Surrogate-model predictions for real and hypothetical materials (not first-principles results).

According to an ML model of a learned potential, a-Se-As-S-Ge-Si (21 at.% As, 19 at.% S, 16 at.% Ge and 9 at.% Si, balance Se) has a specific mass of 3.6 g cm⁻³.
At the ML-r2SCAN, quasi-harmonic to first order level, FrNb(PO4)2 (C2/m) shows a r2SCAN-calculated average linear thermal expansivity at T = 300 K of 12 ppm/°C.
At the ML-r2SCAN+rVV10 level, the Ni(111)/monolayer SnSe junction shows a rigid work of separation of 1.7 J/m2.
According to ML-DFT (r2SCAN), HfAlC (P3) has a mean linear CTE at 300 K of 7 ppm/°C.
At the ML-DFT (r2SCAN) level, amorphous HfSiO4 with a Re3Hf metal gate (remark: a learned potential made the glass; this method failed a lab check) shows a WF_eff of 4.1 eV.
At the ML-hybrid DFT (HSE06) level, SrSi2(AsO4)2 (R-3) shows an estimated bandgap energy of 5.6 eV.
At the ML-DFT (r2SCAN) level, SrCaCu2Y2 (P-3m1) shows a plasma energy ħω_p of 2.8 eV.
According to ML-hybrid DFT (HSE06), Bi4RuSi5O18 (Imma) has an estimated bandgap energy of 2.5 eV.
According to ML-DFT (r2SCAN), Co-B-Ni amorphous alloy (19 at.% B and 2 at.% Ni, balance Co) (remark: a learned potential made the glass) has a gravimetric density of 8.4 g cm⁻³.
At the ML-r2SCAN+rVV10 level, Cs2SnS4 (C2/m) (remark: without LO-TO splitting) shows a maximum zone-center phonon frequency (no LO-TO splitting) of 470 1/cm.
According to ML-r2SCAN+rVV10 with HSE06 band edges, Cl at the S position in P2S7 (P21/c) (at the defect's most favorable μ limit) (remark: further charges may be stable) has a defect formation energy E^f for a mid-gap Fermi level of 1.3 eV.
According to ML-DFT (r2SCAN), amorphous silicon lanthanum titanium oxide (La/(Si+La+Ti) = 0.27, Ti/(Si+La+Ti) = 0.06) (remark: a learned potential made the glass) has a form. energy of -3.2 eV atom⁻¹.
According to ML-r2SCAN+U, FeBiIrO6 (P-31c) has a plasma energy ħω_p of 1.1 eV.
According to ML-DFT (r2SCAN), Ti6GaSn (Amm2) has a plasma energy ħω_p of 1.8 eV.
At the ML-r2SCAN+rVV10 level, a-AlHfON (21.1 at.% Al, 20.3 at.% Hf, 31.7 at.% O and 27 at.% N) (remark: a learned potential made the glass) shows a gravimetric density of 7.0 g cm⁻³.
At the ML-DFT (r2SCAN) level, Mg3Mn2Ti5N10 (Cm) shows a heat of formation of -1.4 eV atom⁻¹.
According to ML-HSE06 + SOC, the In0.6875Al0.3125As0.625P0.375/GaAsSb (50% Sb) interface, strained to Zn0.4375Cd0.5625Se (110) (remark: this method failed a lab check) has a valence band offset (In0.6875Al0.3125As0.625P0.375 relative to GaAs0.5Sb0.5) of -0.7 eV.
At the ML-DFT (r2SCAN) level, BaNd2Ir2H12Te (C2/m) shows a bulk modulus K of 55 GPa.
At the ML-DFT (r2SCAN) level, SrLu2S4 (I4/m) shows a heat of formation of -2.4 eV atom⁻¹.
At the ML-r2SCAN+rVV10 level, a neutral In monovacancy in AgMn2InS4 (I-42m) (under indium-rich conditions) shows an E_f of 4.6 eV.
According to ML-r2SCAN+rVV10, Sc2PoSe2 (I41md) has a m_e* of 0.7 mₑ.
At the ML-DD-RSH-CAM level, O vacancy in La2Ce4O11 (C2/m) (remark: further charges may be stable) shows an ε(0/+1) − E_v of 4.0 eV.
According to ML-hybrid DFT (HSE06), Ti4GeC3 MAX phase has an estimated bandgap energy of 0.0 eV.
According to ML-r2SCAN with HSE06's shift, a-Se-Hf-As (27 at.% Hf and 21 at.% As, balance Se) (remark: a learned potential made the glass; this method failed a lab check) has an estimated Tauc gap of 1.9 eV.